Estimated by a model fitted to DFT

ML-r2SCAN predicts that the Sb_Ge–V_Ge complex carrying total charge -1 in Ge (diamond-cubic) has a migration barrier of 0.97 eV.

ML-predicted r2SCAN predicts that the +3 state of substitutional Br on the S sublattice diffusing with a S vacancy in zinc-blende ZnS has an energy barrier for diffusion (excluding formation) of 1.62 eV.

ML-r2SCAN predicts that Zn in interstitial configuration with charge 0 in SiC [F-43m] (3C) has a long-range migration barrier of 1.4 eV.

ML-HSE06 gives interstitial C diffusion in GaAs [F-43m] (zinc-blende, charge -2) a hopping barrier for long-range diffusion of 1.28 eV.

ML-predicted r2SCAN gives Cr(i) in the +2 charge state in InP [F-43m] (zinc-blende) a migration enthalpy of 0.98 eV.

estimated r2SCAN predicts that mobile interstitial Ru in the +1 charge state in wurtzite GaN has a long-range migration barrier of 1.24 eV.

ML-estimated HSE06 gives Ga_i, q = +1 in bixbyite In2O3 a rate-limiting migration barrier of 1.05 eV.

ML-HSE06 gives Ta migration by the interstitial mechanism in YF3 [Pnma] (orthorhombic, charge +2) a migration energy of 1.73 eV.

ML-r2SCAN predicts that interstitially diffusing Sn in the 0 charge state in ZnO (wurtzite) has a migration energy of 0.94 eV.

estimated HSE06 predicts that the +3 state of interstitially diffusing B in bixbyite Y2O3 has an energy barrier for diffusion (excluding formation) of 2.07 eV.

ML-estimated HSE06 predicts that Ru(i) in charge state +1 in In0.5Ga0.5As, with In and Ga in alternate (001) planes (the real alloy is mostly random) has a diffusion barrier of 0.67 eV.

ML-estimated r2SCAN predicts that Cr substituting N and migrating via a N vacancy in rock-salt TiN has a rate-limiting migration barrier of 3.73 eV.